Rough figures, taken from calculations and perturbed at random.

Using approximate PBE0, we find that the (0/-) defect level above the top of the valence band for a complex of a calcium substitutional on aluminum and an yttrium substitutional on aluminum in alpha-Al2O3 is about 1.43 eV.
Q: What is the approximate HSE06 (-/2-) defect level above the top of the valence band for a complex of an aluminum vacancy and hydrogen in an interstitial position in α-Al2O3 (R-3c)? A: about 1.7 eV.
Modelling a complex of a magnesium substitutional on gallium and an arsenic vacancy in zinc-blende GaAs (F-43m) with approximate HSE06, one finds that the (2+/0) defect level above the top of the valence band is -0.34 eV.
We report the approximate HSE06 (2+/+) defect level above the top of the valence band for a complex of a nitrogen substitutional on oxygen and an yttrium substitutional on hafnium in m-HfO2 (remark: the host may rearrange around N_O–Y_Hf(+2); the host may rearrange around N_O–Y_Hf(+1)) as about 1.6 eV.
For the (0/2-) defect level above the top of the valence band of N on O's site next to interstitial H in theta-Al2O3 (C2/m), approximate r2SCAN yields about 5.4 eV.
Using approximate PBE0, we find that the (-/2-) defect level above the top of the valence band for a complex of a carbon substitutional on boron and antisite nitrogen on the boron sublattice in h-BN (P6_3/mmc) (remark: some electrons of C_B–N_B(-2) may be the host's own) is 5.08 eV.
What does approximate PBE0 give for the (0/-) defect level above the top of the valence band of N on O's site next to N on O's site in alpha-quartz SiO2 (P3221) (remark: the host may rearrange around N_O–N_O(0); N_O–N_O(0) may not be converged)? 5.71 eV.
The approximate HSE06 result for the (2+/0) defect level above the top of the valence band of a complex of a chlorine substitutional on sulfur and hydrogen in an interstitial position in 2H-WS2 is about 0.76 eV.
Q: What is the approximate PBE0 (0/-) defect level above the top of the valence band for a boron substitutional on silicon in α-quartz SiO2 (P3_221)? A: about 1.96 eV.
Q: What is the approximate HSE06 (+/0) defect level above the top of the valence band for a magnesium substitutional on gallium in β-Ga2O3? A: 0.35 eV.
